Estimated by a model fitted to DFT

monoclinic Ga2O3, nearest-neighbour configuration of the K-on-Ga substitution and a single K atom replacing Ga / ML-HSE06 / binding energy (positive if they attract) (Fermi level at the host's own trapped hole's level): -0.99 eV
α-quartz SiO2, interstitial Cu atom and Mg occupying one Si site side by side / surrogate HSE06 / defect-pair binding energy for Mg_Si(-2) + Cu_i(+1) → Mg_Si–Cu_i(-1): 2.9 eV
monoclinic HfO2, single N interstitial immediately neighbouring Sc at a site normally held by Hf / ML-estimated HSE06 / binding energy (positive if they attract) (Sc_Hf(-1) + N_i(+2) → Sc_Hf–N_i(+1)): 0.93 eV
zincite (ZnO), Mg on Zn's site next to interstitial F / ML-estimated HSE06 / reaction energy gain for Mg_Zn(0) + F_i(-1) → Mg_Zn–F_i(-1): 0.3 eV
rutile TiO2, Ga on the O sublattice immediately neighbouring substitutional Fe on the Ti site / ML-estimated HSE06 / binding energy (positive if they attract) (Fe_Ti(0) + Ga_O(+5) → Fe_Ti–Ga_O(+5)): 0.7 eV
wurtzite BeO, Te occupying one O site as a nearest neighbour of C on the Be sublattice / surrogate HSE06 / reaction energy gain for C_Be(-3) + Te_O(0) → C_Be–Te_O(-3): 3.33 eV
silicon, Ge on Si's site next to Pd on Si's site / ML-estimated HSE06 / charge-neutral pair binding energy: 0.1 eV
4H-carborundum (P6_3mc), vanadium on the C site complexed with a C-on-Si antisite / surrogate HSE06 / binding energy (positive if they attract) (between neutral defects): 2.1 eV
2H-WS2, F on S's site next to interstitial O / surrogate HSE06 / binding energy when E_F lies at the conduction band's bottom: 1.12 eV
diamond-cubic Ge, Sn at a Ge site next to an extra, interstitial Cu atom / ML-estimated HSE06 / complex binding energy, Sn_Ge(0) + Cu_i(+1) → Sn_Ge–Cu_i(+1): 0 eV
InGaZnO4 (P2/m), complex of Ca in place of one In atom and the Zn vacancy, an ordered alloy / ML-HSE06 / fixed-charge binding energy for Ca_In(-1) + v_Zn(+1) → Ca_In–v_Zn(0): 0.58 eV
tetragonal SrTiO3, Ag_Ti-Y_Ti complex / surrogate HSE06 / binding energy of the complex formed via Ag_Ti(-1) + Y_Ti(-1) → Ag_Ti–Y_Ti(-2): -0.01 eV
monoclinic ZrO2, Cr interstitial next to a Na atom at an interstitial site / ML-estimated HSE06 / fixed-charge binding energy for Cr_i(+1) + Na_i(+1) → Cr_i–Na_i(+2): -0.06 eV
rhombohedral LaAlO3, vacancy of O next to interstitial Co / ML-predicted HSE06 / binding energy (positive if they attract) (v_O(+2) + Co_i(+3) → v_O–Co_i(+5)): -0.46 eV
wurtzite AlN, Ca_Al-N_i complex / ML-HSE06 / defect-pair binding energy for Ca_Al(-1) + N_i(-1) → Ca_Al–N_i(-2): -0.19 eV
wurtzite GaN (P63mc), nearest-neighbour configuration of Ni at an interstitial site and interstitial F / ML-HSE06 / binding energy (positive if they attract) (between neutral defects): 2.12 eV